At the ML-HSE06 level, the La-Cd-Bi compound La2CdBi4 (P-4m2) shows an estimated band gap of 0.0 eV.

At the ML-HSE06 level, Cs4Sr3F10 (cesium strontium fluoride) (I4/mmm) shows an estimated band gap of 7.9 eV.

According to ML-HSE06, YCuSeS (P3m1) has an estimated band gap of 2.2 eV.

According to ML-GW (G0W0@HSE06), ZrScAs5 (zirconium scandium arsenide) (P-3m1) has an estimated band gap of 0.1 eV.

According to ML-HSE06, Ca2Be3SnGe4As10 (P-1) has an estimated band gap of 0.8 eV.

According to ML-HSE06, LiBaO (lithium barium oxide) (I4/mmm) has an estimated band gap of 0.0 eV.

According to ML-HSE06, Na9Lu2Ga3WO15 (Pm) has an estimated band gap of 3.7 eV.

At the ML model of an optimally tuned hybrid with spin-orbit coupling level, Bi6SeO12 (R-3) shows an estimated band gap of 3.1 eV.

According to ML-HSE06, W32Mo2N35 (tungsten molybdenum nitride) (Cmmm) has an estimated band gap of 0.0 eV.

According to ML-HSE06, Mg3MnNb2N6 (C2/m) has an estimated band gap of 0.3 eV.

At the ML-HSE06 level, LiBaMgGaGeN4 (P2/m) shows an estimated band gap of 2.9 eV.

According to ML-HSE06, NiFeO(AsO4) (Pnnm) has an estimated band gap of 3.3 eV.

According to ML-HSE06, Sr3Mg3HgO6 (P4/mbm) has an estimated band gap of 1.5 eV.

According to ML-HSE06, BaSr2Ga2As4 (barium strontium gallium arsenide) (C2/m) has an estimated band gap of 0.3 eV.

According to ML-HSE06, Tl6NaBr8 (thallium sodium bromide) (Fm-3m) has an estimated band gap of 0.0 eV.

According to ML-GW (G0W0@r2SCAN), WO(V2O7) (Pm) has an estimated band gap of 2.8 eV.

At the ML-HSE06 level, TaVNiF12 (tantalum vanadium nickel fluoride) (P1) shows an estimated band gap of 3.4 eV.

At the ML-GW (G0W0@r2SCAN) level, Nb2O5 (C2/c) shows an estimated band gap of 4.2 eV.

At the ML-HSE06 level, Cs3Sn2Br7 (I4/mmm) shows an estimated band gap of 1.3 eV.

At the ML-HSE06 level, Sr3NiC6 (strontium nickel carbide) (P63/m) shows an estimated band gap of 1.3 eV.

At the ML-HSE06 level, LiCu5Br6 (lithium copper bromide) (P3m1) shows an estimated band gap of 2.5 eV.

According to ML-HSE06, Sr3IrO6 (strontium iridium oxide) (P4/mnc) has an estimated band gap of 1.9 eV.

At the ML-HSE06 level, Sr2YSe3 (strontium yttrium selenide) (I4/mmm) shows an estimated band gap of 0.0 eV.

At the ML-HSE06 level, BiSbAs2 (R3m) shows an estimated band gap of 0.0 eV.